{"compound": "La4VIr3", "space_group": "Pmmm", "method": "ML-r²SCAN", "resistivity times mean free path along best axis [×10⁻¹⁶ Ω m²]": 20.2}
{"compound": "La2WC2", "space_group": "P42/mnm", "method": "ML-r²SCAN", "resistivity times mean free path along best axis [×10⁻¹⁶ Ω m²]": 24.0}
{"compound": "SrCdRu2Si2", "space_group": "P4mm", "method": "ML-r²SCAN", "resistivity times mean free path along best axis [×10⁻¹⁶ Ω m²]": 22.4}
{"compound": "Ni2PdZn", "space_group": "P4/mmm, tetragonal", "method": "ML-r²SCAN", "resistivity times mean free path along best axis [×10⁻¹⁶ Ω m²]": 8.0}
{"compound": "Mg16Cu8Ni7As16Rh", "space_group": "Ibam, orthorhombic", "method": "ML-r²SCAN", "resistivity times mean free path along best axis [×10⁻¹⁶ Ω m²]": 21.3}
{"compound": "Y6InAl2", "space_group": "Immm, orthorhombic", "method": "ML-r²SCAN", "resistivity times mean free path along best axis [×10⁻¹⁶ Ω m²]": 42.7}
{"compound": "ZrP3O3", "space_group": "Pnma, orthorhombic", "method": "ML-r²SCAN", "resistivity times mean free path along best axis [×10⁻¹⁶ Ω m²]": 23.6}
{"compound": "Sr3Pd3Al", "space_group": "C2/m, monoclinic", "method": "ML-r²SCAN", "resistivity times mean free path along best axis [×10⁻¹⁶ Ω m²]": 21.8}
{"compound": "HfZr6Mg5", "space_group": "Immm, orthorhombic", "method": "ML-r²SCAN", "resistivity times mean free path along best axis [×10⁻¹⁶ Ω m²]": 19.8}
{"compound": "Fe2RhSi8", "space_group": "C2/m, monoclinic", "method": "ML-r²SCAN", "resistivity times mean free path along best axis [×10⁻¹⁶ Ω m²]": 23.3}
{"compound": "Pd4AgZn8", "space_group": "I4/mmm, tetragonal", "method": "ML-r²SCAN", "resistivity times mean free path along best axis [×10⁻¹⁶ Ω m²]": 9.8}
{"compound": "La4Ga", "space_group": "I4/m, tetragonal", "method": "ML-r²SCAN", "resistivity times mean free path along best axis [×10⁻¹⁶ Ω m²]": 14.5}
{"compound": "PdGe13Si17P", "space_group": "P1, triclinic", "method": "ML-r²SCAN", "resistivity times mean free path along best axis [×10⁻¹⁶ Ω m²]": 54.2}
{"compound": "BaAgGaGe2", "space_group": "I-4m2, tetragonal", "method": "ML-r²SCAN", "resistivity times mean free path along best axis [×10⁻¹⁶ Ω m²]": 32.7}
{"compound": "Sc4Ni", "space_group": "I4/m, tetragonal", "method": "ML-r²SCAN", "resistivity times mean free path along best axis [×10⁻¹⁶ Ω m²]": 15.3}
{"compound": "La12AgNi5", "space_group": "Immm, orthorhombic", "method": "ML-r²SCAN", "resistivity times mean free path along best axis [×10⁻¹⁶ Ω m²]": 25.1}
{"compound": "SrPd4In6", "space_group": "I-42m, tetragonal", "method": "ML-r²SCAN", "resistivity times mean free path along best axis [×10⁻¹⁶ Ω m²]": 19.7}
{"compound": "NiCu3", "space_group": "Pmmn", "method": "ML-r²SCAN", "resistivity times mean free path along best axis [×10⁻¹⁶ Ω m²]": 7.8}
{"compound": "ZrMg2Cu9", "space_group": "P63/mmc", "method": "ML-r²SCAN", "resistivity times mean free path along best axis [×10⁻¹⁶ Ω m²]": 10.9}
{"compound": "MnSi6Mo2Pd15", "space_group": "C2/m, monoclinic", "method": "ML-r²SCAN", "resistivity times mean free path along best axis [×10⁻¹⁶ Ω m²]": 20.4}
{"compound": "Ba5BiPo4O15", "space_group": "C2/m", "method": "ML-r²SCAN", "resistivity times mean free path along best axis [×10⁻¹⁶ Ω m²]": 51.6}
{"compound": "Ba2Au3ZnBe4", "space_group": "P-4m2", "method": "ML-r²SCAN", "resistivity times mean free path along best axis [×10⁻¹⁶ Ω m²]": 12.8}
{"compound": "WRuH", "space_group": "Pnma, orthorhombic", "method": "ML-r²SCAN", "resistivity times mean free path along best axis [×10⁻¹⁶ Ω m²]": 8.9}
{"compound": "Nb5NiRu6", "space_group": "Immm, orthorhombic", "method": "ML-r²SCAN", "resistivity times mean free path along best axis [×10⁻¹⁶ Ω m²]": 15.4}
{"compound": "Pd2Al3Si2", "space_group": "C2/m, monoclinic", "method": "ML-r²SCAN", "resistivity times mean free path along best axis [×10⁻¹⁶ Ω m²]": 12.9}
{"compound": "YCu3Al2", "space_group": "P6/mmm, hexagonal", "method": "ML-r²SCAN", "resistivity times mean free path along best axis [×10⁻¹⁶ Ω m²]": 10.2}
{"compound": "SrCaAuAl", "space_group": "Cm, monoclinic", "method": "ML-r²SCAN", "resistivity times mean free path along best axis [×10⁻¹⁶ Ω m²]": 14.0}
{"compound": "Tl3NpTi2S6", "space_group": "C2/m, monoclinic", "method": "ML-r²SCAN", "resistivity times mean free path along best axis [×10⁻¹⁶ Ω m²]": 32.9}
{"compound": "ScTiSb3", "space_group": "Pbcm", "method": "ML-r2SCAN+rVV10", "resistivity times mean free path along best axis [×10⁻¹⁶ Ω m²]": 17.0}
{"compound": "Sr8Mn4Ga2Sn3Rh6", "space_group": "Amm2, orthorhombic", "method": "ML-r²SCAN", "resistivity times mean free path along best axis [×10⁻¹⁶ Ω m²]": 29.2}
{"compound": "Dy2YSe2S", "space_group": "P-3m1", "method": "ML-r²SCAN", "resistivity times mean free path along best axis [×10⁻¹⁶ Ω m²]": 12.2}
{"compound": "ZrTa3Nb3Ge14W", "space_group": "Pmc21, orthorhombic", "method": "ML-r²SCAN", "resistivity times mean free path along best axis [×10⁻¹⁶ Ω m²]": 24.6}